At the ML-r2SCAN+rVV10 level, Ag2HgSnS4 (silver mercury tin sulfide) (space group P-1) (300 K) shows a lattice thermal diffusivity of 0.28 mm²/s.

According to ML-DFT (r2SCAN), CuCdGe2As4 (space group I4mm) has a vibrational free energy at 100 K of 23 meV per atom.

According to ML-r2SCAN+rVV10, amorphous Si0.53B0.47O0.623N0.761 (remark: a learned potential made the glass) has a mean nearest-neighbour bond distance of 1.58 Å.

According to ML-DFT (r2SCAN), Zn2Ge2AsP3 (space group C2) has a highest transverse thin-film piezoelectric coefficient e_31,f of 0.12 C/m².